Values estimated by a neural network for possibly hypothetical materials

When the interface of MgS with In0.1875Al0.4375Ga0.375As0.8125P0.1875, strained to GaAs (001) is calculated with ML-HSE06 + SOC (remark: this method failed a lab check), the conduction band lineup (In0.1875Al0.4375Ga0.375As0.8125P0.1875 measured from MgS) is -0.17 eV.

When the interface of In0.1875Ga0.8125As0.3125Sb0.6875 with In0.75Al0.25As0.75Sb0.25, strained to InAs0.3125P0.6875 (001) is calculated with ML-HSE06 + SOC (remark: this method failed a lab check), the conduction band lineup (In0.75Al0.25As0.75Sb0.25 measured from In0.1875Ga0.8125As0.3125Sb0.6875) is -0.23 eV.

When the interface of InGaAs (12.5% In) with In0.125Al0.875As0.75P0.25, strained to GaAs (001) is calculated with ML-HSE06 + SOC (remark: this method failed a lab check), the conduction band lineup (In0.125Al0.875As0.75P0.25 measured from In0.125Ga0.875As) is 0.24 eV.

When the interface of CdSe with Zn0.75Cd0.25Se0.1875Te0.8125, strained to In0.75Al0.25As (001) is calculated with ML-HSE06 + SOC (remark: this method failed a lab check), the conduction band lineup (Zn0.75Cd0.25Se0.1875Te0.8125 measured from CdSe) is 1.03 eV.

We ran ML-HSE06 + SOC on the interface of GaAsSb (18.75% Sb) with AlGaAs (31.25% Al), strained to GaP (001) (remark: this method failed a lab check) and found that its conduction band lineup (Al0.3125Ga0.6875As measured from GaAs0.8125Sb0.1875) is 0.08 eV.

When the interface of Al0.625Ga0.375As0.875P0.125 with InAlAs (68.75% In), strained to InP (001) is calculated with ML-HSE06 + SOC (remark: this method failed a lab check), the conduction band lineup (In0.6875Al0.3125As measured from Al0.625Ga0.375As0.875P0.125) is -0.41 eV.

We ran ML-HSE06 + SOC on In0.25Al0.5625Ga0.1875As/AlSb on In0.375Ga0.625As(001) (remark: this method failed a lab check) and found that its conduction band lineup (AlSb measured from In0.25Al0.5625Ga0.1875As) is 0.08 eV.

We ran ML-HSE06 + SOC on GaP/In0.875Ga0.125As on GaSb(001) (remark: this method failed a lab check) and found that its conduction band lineup (In0.875Ga0.125As measured from GaP) is -0.33 eV.

When the interface of In0.5625Al0.0625Ga0.375As with In0.125Al0.5Ga0.375As, strained to GaAs (001) is calculated with ML-HSE06 + SOC (remark: this method failed a lab check), the conduction band lineup (In0.125Al0.5Ga0.375As measured from In0.5625Al0.0625Ga0.375As) is 0.69 eV.

We ran ML-HSE06 + SOC on the interface of In0.125Ga0.875As0.625Sb0.375 with GaAsP (12.5% P), strained to InP (001) (remark: this method failed a lab check) and found that its conduction band lineup (GaAs0.875P0.125 measured from In0.125Ga0.875As0.625Sb0.375) is -0.01 eV.

We ran ML-HSE06 + SOC on the interface of CdTe with Hg0.25Zn0.25Cd0.5Te, strained to Zn0.375Cd0.625Te (001) (remark: this method failed a lab check) and found that its conduction band lineup (Hg0.25Zn0.25Cd0.5Te measured from CdTe) is -0.23 eV.

We ran ML-HSE06 + SOC on the interface of In0.3125Ga0.6875As0.25Sb0.75 with InAlAs (37.5% In), strained to InP0.5Sb0.5 (001) (remark: this method failed a lab check) and found that its conduction band lineup (In0.375Al0.625As measured from In0.3125Ga0.6875As0.25Sb0.75) is 0.24 eV.